Estimates for ideal, clean interfaces

crystal	theory	remark	work of separation [J/m²]
TiAlN2(110) (P4/mmm) [rock salt (100)]/RuSb2(101) (Pnnm)	surrogate r2SCAN+rVV10	this method failed a lab check: work of separation	1.5
Pm-3m PdCu3(100) on P4/nmm LaOF(001)	surrogate r2SCAN+rVV10	this method failed a lab check: work of separation	0.8
Pm-3m NbO(100) on P4/mmm NbRu(101)	surrogate r2SCAN+rVV10	-	4.7
Pm-3m ZrRu(111) on I-42d MgSiAs2(100)	surrogate r2SCAN+rVV10	this method failed a lab check: work of separation	3.6
Pt(001) deposited on CoO-terminated PtCoO2(01−11)	surrogate r2SCAN+rVV10	this method has passed no lab check, and failed one on pairs that react	2.9
P-6m2 TaN(10-11) on P63/mmc BN(0001)	surrogate r2SCAN+rVV10	this method failed a lab check: work of separation	1
NiSb(10-11) (P6_3/mmc)/V3Si(110) (Pm-3n)	surrogate r2SCAN+rVV10	-	4.1
Rh2P(111) (Fm-3m)/YI3(0001) (R-3)	surrogate r2SCAN+rVV10	this method failed a lab check: work of separation	0.5
Cmcm VB(010) on Pnma Pd3B(001)	surrogate r2SCAN+rVV10	-	4.2
Pnma MgB4(100) on F-43m ZnTe(111)B	surrogate r2SCAN+rVV10	-	0.8
Mo(110) (Im-3m)/ZrTe5(021) (Cmcm)	surrogate r2SCAN+rVV10	-	2.1
P63/mmc Tc(10-11) on P21/c MoO2(10-1)	surrogate r2SCAN+rVV10	-	3.3